{"formula": "cubic RhSi (100)/double perovskite Ca3WO6 (001) interface", "xc": "ML-r²SCAN+rVV10", "remark": "this method failed a lab check", "interface separation energy [J/m2]": 1.5}
{"formula": "cubic ZnSe2 (100)/hexagonal AlN (11-20) interface", "xc": "ML-r²SCAN+rVV10", "remark": "this method failed a lab check", "interface separation energy [J/m2]": 0.9}
{"formula": "enargite-type Cu3PSe4 (010)/trigonal MgO2H2 (0001) interface", "xc": "ML-r²SCAN+rVV10", "remark": "this method failed a lab check", "interface separation energy [J/m2]": 0.2}
{"formula": "cubic SrHg (110)/η′-Cu6Sn5 (100) interface", "xc": "ML-r²SCAN+rVV10", "remark": "this method failed a lab check", "interface separation energy [J/m2]": 1.7}
{"formula": "fcc Pt (111)/orthorhombic YF3 (010) interface", "xc": "ML-r²SCAN+rVV10", "remark": "this method failed a lab check", "interface separation energy [J/m2]": 0.5}
{"formula": "rock-salt KI (100)/cubic Xe (111) interface, coincidence cell 2", "xc": "ML-r²SCAN+rVV10", "remark": "this method failed a lab check", "interface separation energy [J/m2]": 0.1}
{"formula": "hexagonal TaS2 (0001)/rhombohedral Pt3Te4 (0001) interface", "xc": "ML-r²SCAN+rVV10", "remark": "this method failed a lab check", "interface separation energy [J/m2]": 0.5}
{"formula": "cubic CaO (100)/tetragonal NiF2 (110) interface, coincidence cell 4", "xc": "ML-r²SCAN+rVV10", "remark": "this method failed a lab check", "interface separation energy [J/m2]": 0.6}
{"formula": "cuprite Cu2O (111)/orthorhombic PdSi (101) interface", "xc": "ML-r²SCAN+rVV10", "remark": "this method failed a lab check", "interface separation energy [J/m2]": 2.2}
{"formula": "orthorhombic P (010)/rhombohedral Al2O3 (01-12) interface", "xc": "ML-r²SCAN+rVV10", "remark": "this method failed a lab check", "interface separation energy [J/m2]": 0.4}
{"formula": "β-Ta2N (10-10)/monoclinic Cu2GeSe3 (010) interface", "xc": "ML-r²SCAN+rVV10", "remark": "this method failed a lab check", "interface separation energy [J/m2]": 2.6}
{"formula": "cubic NbC (100)/monoclinic ZrO2 (110) interface, coincidence cell 2", "xc": "ML-r²SCAN+rVV10", "remark": "this method failed a lab check", "interface separation energy [J/m2]": 1.3}
{"formula": "Fm-3m LiF(100) on Fm-3m HfO2(110)", "xc": "ML-r²SCAN+rVV10", "remark": "this method failed a lab check", "interface separation energy [J/m2]": 0.9}
{"formula": "tetragonal ZrSiSe (001)/tetragonal ScVO4 (101) interface", "xc": "ML-r²SCAN+rVV10", "remark": "this method failed a lab check", "interface separation energy [J/m2]": 0.4}
{"formula": "cubic YB6 (111)/orthorhombic LaFeO3 (110) interface", "xc": "ML-r²SCAN+rVV10", "remark": "this method failed a lab check", "interface separation energy [J/m2]": 1.4}
{"formula": "orthorhombic SrCO3 (001)/rhombohedral CuRhO2 (10-11) interface", "xc": "ML-r²SCAN+rVV10", "remark": "this method failed a lab check", "interface separation energy [J/m2]": 1.0}
{"formula": "orthorhombic Pd7Se4 (010)/trigonal BaMg2Bi2 (0001) interface, coincidence cell 2", "xc": "ML-r²SCAN+rVV10", "remark": "this method failed a lab check", "interface separation energy [J/m2]": 1.7}
{"formula": "hexagonal ZrB2 (11-20)/cubic SrO (100) interface", "xc": "ML-r²SCAN+rVV10", "remark": "this method failed a lab check", "interface separation energy [J/m2]": 1.6}
{"formula": "monoclinic Ga2O3 (100)/hexagonal BeO (10-10) interface", "xc": "ML-r²SCAN+rVV10", "remark": "this method failed a lab check", "interface separation energy [J/m2]": 1.0}
{"formula": "Fm-3m Ag(100) on Pnma YCuS2(100)", "xc": "ML-r²SCAN+rVV10", "remark": "this method failed a lab check", "interface separation energy [J/m2]": 0.8}
{"formula": "orthorhombic Ti9Se2 (010)/rhombohedral SrGeO3 (0001) interface", "xc": "ML-r²SCAN+rVV10", "remark": "this method failed a lab check", "interface separation energy [J/m2]": 2.5}
{"formula": "rock-salt KF (100)/tetragonal MgSiAs2 (101) interface", "xc": "ML-r²SCAN+rVV10", "remark": "this method failed a lab check", "interface separation energy [J/m2]": 0.4}
{"formula": "Imma SiB3(100) on Fd-3m C(111), fit 3", "xc": "ML-r²SCAN+rVV10", "remark": "this method failed a lab check", "interface separation energy [J/m2]": 5.2}
{"formula": "cubic ScPd3 (111)/cubic AlP (110) interface", "xc": "ML-r²SCAN+rVV10", "remark": "this method failed a lab check", "interface separation energy [J/m2]": 2.4}